Estimated by a model fitted to DFT

- alpha-GaN, single B atom replacing Ga next to interstitial Cu: surrogate HSE06 (remark: shallow levels aren't counted) +1/-1 thermodynamic level below the CBM 0.23 eV
- monoclinic HfO2, As on O's site next to K on Hf's site: ML-predicted HSE06 binding energy in the neutral charge state 5.59 eV